Estimates, from a fitted model

Table. ML-estimated band gap [eV].
SmFO: 6.10
Ag6BaSe2O10: 2.15
NdEu0.7Zn0.3CuS3: 1.87
Zn3MgB2O7: 3.41
AgAl0.12Ga0.88O2: 2.62
Bi3In2Te7I: 0.63
KCd0.95Hg0.05CO3F: 5.05
MnBiF3: 2.86
B12Ga: 1.89
Nb2Ge2O7: 2.60
K0.04Rb0.96DySe2: 3.03
NaHoSiS4: 3.49
Sr3B0.92O0.06Sb0.81Ta0.19: 0.70
Ho0.95Pr0.05ScO3: 5.86
Y2TiBe2O7: 3.81
K2SrP2S6: 3.86
RbI3: 1.69
Cs0.73Rb0.27PbI3: 1.91
Hg2In6ZnTe12: 1.06
MoRh2S6: 1.25
Mo3YRbO8: 1.40
Sn0.98Ge0.02O2: 3.80
CdGe0.97Si0.03As2: 0.64
LiEr0.5Tm0.5Se2: 2.74
Cs2Ga3AgSe6: 2.05
Na0.9K0.1F: 10.74
SrBr2O4: 3.19
GaCsSiS4 (No. 14): 3.97
SrAgAs0.7N0.3: 0.57
SrNaB5O9: 4.88
La0.95Ce0.05P: 0.44
Ag7Ta3SnS12: 2.04